Estimates for ideal, clean interfaces

* hexagonal LaCu2(10-11)/hexagonal Ti(0001) stack: surrogate r²SCAN+rVV10 work of separation 2.93 J/m²
* hexagonal V2AlC(10-10)/body-centered tetragonal Pa(110) stack: surrogate r²SCAN+rVV10 work of separation 3.13 J/m²
* face-centered cubic Pd(110)/cubic V3Sb(110) stack: surrogate r²SCAN+rVV10 work of separation 5.88 J/m²
* hexagonal TaSi2(10-10)/tetragonal Pt2Si(100) stack: surrogate r²SCAN+rVV10 work of separation 3.16 J/m²
* orthorhombic AuSn4(010)/B2 SmRh(100) stack: surrogate r²SCAN+rVV10 work of separation 2.77 J/m²
* Fm-3m NbN(100) on P6/mmm LaCu2(10-11): surrogate r²SCAN+rVV10 work of separation 1.9 J/m²
* Fm-3m Cu(110) on Fm-3m YSe(100): surrogate r²SCAN+rVV10 work of separation 1.6 J/m²
* cubic ZrC(100)/cubic RbCl(100) stack: surrogate r²SCAN+rVV10 (remark: this method failed a lab check: work of separation) work of separation 0.44 J/m²
* delafossite PtCoO2(0001)/anosovite-type Ta3N5(001) stack: surrogate r²SCAN+rVV10 (remark: this method failed a lab check: work of separation) work of separation 3.52 J/m²
* rhombohedral Y2C(10-14)/orthorhombic K2SO4(001) stack: surrogate r²SCAN+rVV10 (remark: this method failed a lab check: work of separation) work of separation 0.6 J/m²
* cubic LiBr(100)/t-HfO2(100) stack: surrogate r²SCAN+rVV10 work of separation 0.92 J/m²
* hcp Er(0001)/tetragonal CuGaS2(101) stack: surrogate r²SCAN+rVV10 (remark: this method failed a lab check: work of separation) work of separation 2.82 J/m²
* hexagonal Yb3Si5(10-11)/MAX-phase Zr2InN(10-10) stack: surrogate r²SCAN+rVV10 work of separation 1.71 J/m²
* cubic Ir3Ge7(110)/fcc Cu(111) stack: surrogate r²SCAN+rVV10 work of separation 2.55 J/m²
* tetragonal Ca2ZnN2(001)/orthorhombic Sr2SnS4(100) stack: surrogate r²SCAN+rVV10 work of separation 0.65 J/m²
* tetragonal SnO2(100)/double perovskite Ca3WO6(010) stack: surrogate r²SCAN+rVV10 work of separation 2.14 J/m²
* B1 ErAs(100)/C49 ZrSi2(010) stack: surrogate r²SCAN+rVV10 work of separation 2.05 J/m²
* face-centered cubic Pt(111)/L12 PaIr3(100) stack: surrogate r²SCAN+rVV10 work of separation 4.8 J/m²
* cubic LaNi2(110)/hexagonal Ti(0001) stack: surrogate r²SCAN+rVV10 work of separation 3.73 J/m²
* hexagonal Zr(10-10)/tetragonal RbAlF4(001) stack: surrogate r²SCAN+rVV10 (remark: this method failed a lab check: work of separation) work of separation 0.23 J/m²
* hexagonal YGa2(0001)/rhombohedral SbI3(0001) stack: surrogate r²SCAN+rVV10 (remark: this method failed a lab check: work of separation) work of separation 2.24 J/m²
* hexagonal Nb3Se4(10-10)/cubic ZnSe(110) stack: surrogate r²SCAN+rVV10 (remark: this method failed a lab check: work of separation) work of separation 0.8 J/m²
* cubic Laves phase YRh2(110)/trigonal Ag2F(01-11) stack: surrogate r²SCAN+rVV10 work of separation 2.85 J/m²
* CaCu5-type YCo5(0001)/orthorhombic VB(111) stack: surrogate r²SCAN+rVV10 work of separation 4.91 J/m²